Neural-network predictions for real and hypothetical materials (not first-principles results).

We ran ML-r2SCAN on the Sc-Co-Pt compound Sc5Co2Pt [I4/mcm, no. 140] and found that its bulk over shear modulus is 4.45. When Cd4Au5Ge (cadmium gold germanide) [P4/mmm, no. 123] is calculated with ML-r2SCAN, the bulk over shear modulus is 6.42. We ran ML-r2SCAN on La5MgPd4 [P4/mmm] and found that its bulk over shear modulus is 3.90. We ran ML-r2SCAN on the Ta-Mo compound Ta4Mo5 [P-3m1, no. 164] and found that its bulk over shear modulus is 2.63.